ML-r²SCAN predicts that F13K3Rb10 (I4/m, tetragonal) has a vibrational Helmholtz energy A_vib at 600 K of -192 meV per atom.
ML-r²SCAN predicts that LaRh2Ti (P4/mmm, tetragonal) has a real relative permittivity (n² − k²) at 633 nm of 2.
ML-r2SCAN+rVV10 gives CdHg2S2Te (I-42d, tetragonal) a vibrational Helmholtz energy A_vib at 100 K of 12 meV per atom.
ML-r²SCAN gives AgSr8 (P4_2/mnm, tetragonal) a largest principal value of ω_p of 2.5 eV.
ML-r²SCAN predicts that Zr3Cu2Si4 (C2/m) has a plasma frequency along the direction where it is lowest of 2.4 eV.
ML-r²SCAN gives In2Lu8PS3Te2 (P6_3mc, hexagonal) a total solar absorptance of an opaque surface of 51 %.
ML-r²SCAN gives AlNi2Pd2Ti2Zn (P-4m2, tetragonal) an elastic stiffness constant C11 of 257 GPa.
ML-r²SCAN gives Pt3Sn2Zn7 (R-3m, rhombohedral) an interband part of Im ε(ω) at a photon energy of 1.5 eV of 26.
ML-r²SCAN predicts that InZnZr2 (P2_1/m, monoclinic) has an interconnect figure of merit ρλ of 15 ×10⁻¹⁶ Ω m².
ML-r²SCAN predicts that AcBr7Zn2 (P4_12_12, tetragonal) has a highest longitudinal-optic mode frequency at the Brillouin zone centre of 243 cm^-1.
ML-r2SCAN shifted to the HSE06 gap gives BiCa2K3O6 (C2/m, monoclinic) a photon energy hν at the 10 per micron onset of direct absorption of 3.9 eV.
ML-r²SCAN gives Ba2CuPd4Sn3 (P-4m2, tetragonal) an intensity reflection coefficient at 650 nm of 60 %.
ML-r2SCAN+rVV10 predicts that AgBaLaSe2Te (Cmcm, orthorhombic) has a predicted minimum direct band gap with spin-orbit coupling of 1.6 eV.
ML-r²SCAN predicts that InPd7Y2 (I4/mmm, tetragonal) has a ħω_p (intraband, unscreened) of 3.8 eV.
ML-r2SCAN+U predicts that CoMgO6Si2 (2 0 -1) (C2/c, monoclinic) (from the bulk band edges) has a CBM depth below vacuum of 3.0 eV.
ML-r2SCAN with HSE06 band edges gives Sm substituting for Mn (Sm_Mn) in GeMn3O8 (C222, orthorhombic) (at the allowed chemical potentials that minimize its formation energy) (remark: further charges may be stable) a charge-state -1 formation energy (E_F at the VB maximum) of 6.1 eV.